| Crystal | Symmetry | Case | Method | Remark | Result |
|---|---|---|---|---|---|
| BaSiN2 | Cmce, no. 64 | La_Ba, in the growth that favours it most | ML-r²SCAN with HSE06 band edges | further charges may be stable | E_form (EF at midgap) 0.07 eV |
| Ca2Pd2Si | C2/c, no. 15 | (112)-oriented surface | ML-DFT-LDA | - | surface formation energy 1.11 J/m² |
| β-Al0.25In0.5Ga1.25O3/β-Al0.25Ga1.75O3 on β-Al1.25In0.25Ga0.5O3(−201) | - | - | an ML model of a dielectric-dependent hybrid+SOC | this method failed a lab check | barrier height for holes going from the first layer to the second layer 0.43 eV |
| Cu2Ba2O | P63/mmc | - | ML-r2SCAN meta-GGA | - | modulus of rigidity 15.1 GPa |